# Machine-learning estimates for real and hypothetical materials

At the ML-r2SCAN+rVV10 with HSE06 band edges level, the orthorhombic ThS$_{2}$(001)/orthorhombic ZnGeN$_{2}$(010) heterojunction shows a band offset VBM(ThS$_{2}$) − VBM(ZnGeN$_{2}$) of 0.77 eV.